Learned estimates of DFT results for materials that may not exist.

With ML-r2SCAN+U, we obtain for Ca2InTaO6 (Pm) an effective mass of electrons of 0.74 m_e.

Calculations on Au4O3 (I4_1/amd) with ML-r²SCAN yield an enthalpy of formation of -0.03 eV/atom.

Calculations on MgInIrAl (P2221) with ML-r²SCAN (remark: without LO-TO splitting) yield an ω_max(Γ) of 361 1/cm.

Calculations on Ag2ZnSn8 (C2/m) with ML-r²SCAN yield an enthalpy of formation of 0.14 eV/atom.